61.2HfO₂·17.6La₂O₃·21.2TiO₂ glass by ML-r2SCAN+rVV10 (remark: a learned potential made the glass) -> density 7.5 g/cc
Ta₄NbSn (C2/m) by ML-r2SCAN -> estimated bandgap energy 0.0 eV
Si₅Se₄₈S₄₇ glass by ML-r2SCAN with HSE06's shift (remark: a learned potential made the glass; this method failed a lab check) -> estimated optical band gap (Tauc) 1.8 eV
orthorhombic SrRuO₃ (100)/tetragonal BaTe₃ (100) contact by ML-r2SCAN+rVV10 with HSE06 band edges (remark: this method failed a lab check) -> n-type SBH 0.7 eV
triiron silicide (I4) by ML-r2SCAN -> plasma frequency ωp 4.3 eV
monoclinic Nb₂Se (100)/tetragonal Bi₂O₂Te (103) contact by ML-r2SCAN+rVV10 with HSE06 band edges (remark: this method failed a lab check) -> n-type SBH -0.5 eV
lithium scandium pyrophosphate (P2₁), (101̄)-oriented surface by ML-r2SCAN -> surface formation energy 0.7 J/m²
Ca₅Pt₂Zn (I4/mcm) by ML-r2SCAN -> bulk modulus B 42 GPa
La4GeAs2Te (P2/m) by ML-r2SCAN -> bulk modulus B 63 GPa
MoCoNi₄ (C2/m), (112̄)-oriented surface by ML-r2SCAN -> surface formation energy 2.4 J/m²
magnesium indium oxide (Fd3̄m), indium-on-magnesium antisite defect by ML-r2SCAN with HSE06 band edges (remark: further charges may be stable) -> trap level Et − Ev (+1/0) 3.6 eV
LaRuGeSi (P2₁/m) by ML-r2SCAN -> plasma frequency ωp 3.6 eV
MgTaB4 (P3m1) by ML-r2SCAN -> bulk modulus B 209 GPa
Co₃SbTe₂ (Immm) by ML-r2SCAN+rVV10 -> plasma frequency ωp 3.5 eV
Fr₂PuBr₆ (Fm3̄m) by ML-HSE06 -> estimated bandgap energy 2.2 eV
NaUBrCl₄ (C2/m) by ML-r2SCAN+rVV10 -> hole eff. mass 22 m_e
Bi₂Sn₂S₅ (P3̄m1) by ML-r2SCAN+rVV10 -> electron effective mass 0.3 m_e
Mg₂InPN₄ (Pmn2₁) by ML-r2SCAN -> electronic dielectric constant 4.6
Cs₆Au₅Br (C2/m) by ML-r2SCAN -> hole eff. mass 1.0 m_e
Ge₁₉As₁₉Se₆₂ glass by ML-r2SCAN (remark: a learned potential made the glass) -> dielectric constant κ (static) 9
orthorhombic SiS₂ (010) on tetragonal BaTe₂ (112) by ML-r2SCAN+rVV10 (remark: this method failed a lab check) -> work of separation per unit area 0.2 J/m²
Gd6RuIr (I4/mmm) by ML-r2SCAN -> enthalpy of formation -0.4 eV/atom
SrAg₂S₂ (I4₁/amd), (110)-oriented surface by ML-r2SCAN+D4 -> ionization potential 5.3 eV
Ce₂TiCr₄Si₄C (P4/mmm) by ML-r2SCAN -> G 85 GPa